Predictions of a model fitted to DFT for known or invented materials (not first-principles results):

Q: What does ML-r²SCAN+rVV10 give for AlNSeBr3 in P21/c?
A: The predicted band gap is 1.91 eV.

Task: estimate the ML-r2SCAN meta-GGA result for Cu4Se4Zr in I-42m.
Answer: predicted band gap 1.61 eV

Q: What does ML-r²SCAN+U give for In2NiO4 in I-42d?
A: The predicted band gap is 1.09 eV.

Q: What does ML-DFT-LDA give for FOSi in P4/mmm?
A: The predicted band gap is 3.21 eV.

Task: estimate the ML-r2SCAN meta-GGA result for In6Ge2IrO8 in Fm-3m.
Answer: predicted band gap 0.00 eV

Task: estimate the ML-r2SCAN meta-GGA result for AlAuTa in Cmcm.
Answer: predicted band gap 0.00 eV

Q: What does ML-r2SCAN meta-GGA give for Ca2La10Y2CoRh in Amm2?
A: The predicted band gap is 0.00 eV.

Task: estimate the ML-r2SCAN meta-GGA result for Ba9Ga8Ag4Pd26 in C2/m.
Answer: predicted band gap 0.00 eV

Q: What does ML-r2SCAN meta-GGA give for K2Fe2TiO6 in C2221?
A: The predicted band gap is 2.41 eV.

Q: What does ML-r2SCAN meta-GGA give for GaIrPdTi in Pmmm?
A: The predicted band gap is 0.00 eV.

Task: estimate the ML-r2SCAN meta-GGA result for CoTi20W3 in Pc.
Answer: predicted band gap 0.00 eV

Task: estimate the ML-r2SCAN meta-GGA result for Mg2Co3Ni3Ge8 in Immm.
Answer: predicted band gap 0.00 eV

Task: estimate the ML-r²SCAN+rVV10 result for AuInSe2 in C2/c.
Answer: predicted band gap 1.44 eV

Q: What does ML-r²SCAN+rVV10 give for As2Au5Bi2 in C2/m?
A: The predicted band gap is 0.00 eV.

Task: estimate the ML-r2SCAN meta-GGA result for LaRuY in P4/nmm.
Answer: predicted band gap 0.00 eV

Task: estimate the ML-r2SCAN meta-GGA result for CrHf3Ru4 in P4/mmm.
Answer: predicted band gap 0.00 eV

Task: estimate the ML-r2SCAN meta-GGA result for Yb2Mg3In3Fe8Ge7 in P-62m.
Answer: predicted band gap 0.00 eV

Task: estimate the ML-r2SCAN meta-GGA result for AgCa2Sn2 in C2/m.
Answer: predicted band gap 0.00 eV

Q: What does ML-r2SCAN meta-GGA give for Cu2Ge20LaNi2Zr in P3m1?
A: The predicted band gap is 0.00 eV.

Task: estimate the ML-r2SCAN meta-GGA result for Al4CrSi2 in Cmcm.
Answer: predicted band gap 0.00 eV

Q: What does ML-r²SCAN+rVV10 give for B3In2S3Se3 in P4bm?
A: The predicted band gap is 0.97 eV.

Q: What does ML-r2SCAN meta-GGA give for IrSbSe4 in Pnma?
A: The predicted band gap is 0.57 eV.

Q: What does ML-r2SCAN meta-GGA give for Tb2Sc6Sn5Ru9Pt2 in Pmm2 (remark: 4f levels left out)?
A: The predicted band gap is 0.00 eV.

Q: What does ML-r2SCAN meta-GGA give for SnAs2 in Pnma?
A: The predicted band gap is 0.21 eV.

Q: What does ML-r²SCAN+rVV10 give for BiIn4Te2Y in R-3m?
A: The predicted band gap is 0.00 eV.

Q: What does ML-r2SCAN meta-GGA give for In11Rh6Y5 in Cmmm?
A: The predicted band gap is 0.00 eV.

Task: estimate the ML-r²SCAN+rVV10 result for Ba4Ga3GeRh3Sn in P-6m2.
Answer: predicted band gap 0.00 eV

Q: What does ML-r2SCAN meta-GGA give for La3Rh2Sn4 in C2/m?
A: The predicted band gap is 0.00 eV.

Q: What does ML-r2SCAN meta-GGA give for Si5Ta3 in P-6m2?
A: The predicted band gap is 0.00 eV.

Task: estimate the ML-r²SCANh result for AsGeMgP in Cc.
Answer: predicted band gap 2.00 eV

Task: estimate the ML-r²SCAN+rVV10 result for BaHfF6 (barium hexafluorohafnate) in Ia-3d.
Answer: predicted band gap 7.71 eV

Q: What does ML-r2SCAN meta-GGA give for C3Si3Ti3W2Zr in Pma2?
A: The predicted band gap is 0.00 eV.